Estimates, from a fitted model

Columns: ML-estimated transverse sound velocity [m/s]; ML-estimated volume modulus [GPa]; ML-estimated Youngs modulus [GPa]
Ag$_{3}$Al$_{3}$Ba$_{2}$Se$_{8}$: 1857 40 47.2
AlHS$_{0.1}$O$_{1.9}$: 5420 130 227
Sr2GaSbS5: 2353 45 57
Hg0.99Be0.01S: 1284 34 35.4
Ga$_{1.56}$Cu$_{0.44}$Se$_{2.85}$: 2188 49 64
ErCuSn: 2478 80 126
K0.95Ca0.032Y0.968Mg0.05Si2O6: 3694 77 109
V$_{0.15}$Mo$_{0.85}$C: 5134 340 518
Ca$_{5}$TePtO$_{10}$: 3365 130 156
KFe1.79Co0.21As2 (I4/mmm): 2167 42 57
Tb$_{0.047}$Y$_{0.893}$Fe$_{4}$Sb$_{12.07}$: 2698 90 135
LaRhF6: 2027 40 58
Tl2CoAs2: 1576 47 58
Cu$_{0.2}$Fe$_{0.8}$: 2779 130 160
SnMg$_{2}$GeP$_{4}$: 3071 67 81
ZnCaGe: 2952 57 92
CdHoCsSe$_{3}$: 1648 25 38.3
BiPdTeN: 1529 65 55
ReCo$_{2}$P$_{2}$: 3267 230 283
Mg$_{1.7}$Zn$_{0.3}$Si$_{0.44}$Sn$_{0.55}$Bi$_{0.01}$: 3299 49 87
hexagonal TbB$_{1.45}$P$_{0.55}$ (No. 191): 4317 150 293
SrRb$_{2}$O$_{2}$: 2110 40 48.1
Ce$_{2}$Ba: 1348 15 23.0
Mg$_{2}$Bi$_{0.01}$Si$_{0.49}$Ge$_{0.4}$Sn$_{0.1}$: 4047 53 100